# Values estimated by a neural network

Crystal & Symmetry & System & Method & Remark & Result \\
\hline
1L-ZrS₂ on a Ta(111) electrode & - & - & ML-r²SCAN+rVV10 & - & unrelaxed work of adhesion 2.98 J m⁻² \\
Be₂Si₂AsP₃ & No. 5 & Ga atom occupying a Be lattice site (Ga_{Be}) & ML-r²SCAN with HSE06 band edges & further charges may be stable & E(+/0) - E_VBM 1.65 eV \\
glassy SiAlNbON (24.7 at.% Si, 10.3 at.% Al, 6.2 at.% Nb, 15.9 at.% O and 42.9 at.% N) & - & - & ML-r²SCAN+rVV10 & a learned potential made the glass & mass density 3.46 g/cm³ \\
1L-antimonene on a Pt₃Sn(111) electrode & - & - & ML-r²SCAN+rVV10 with HSE06 band edges & this method failed a lab check & E_c − E_F at the interface 0.82 eV \\
ZnS0.375Se0.625/AlP0.625Sb0.375 on Zn0.1875Mg0.8125S(001) & - & - & ML-HSE06 + SOC & this method failed a lab check & conduction band offset of AlP₀.₆₂₅Sb₀.₃₇₅ with respect to ZnS₀.₃₇₅Se₀.₆₂₅ -0.19 eV \\
amorphous Se71Mg29 oxynitride with 12% N & - & - & ML-HSE06 & a learned potential made the glass & estimated bandgap with tail states 3.94 eV \\
Ca₂SbAt & No. 166 & - & ML-HSE06 & - & estimated band gap 1.67 eV \\
Al₄GeAs₂Se(100) surface & No. 82 & - & ML-r2SCAN & - & ionization potential (IP) 5.19 eV \\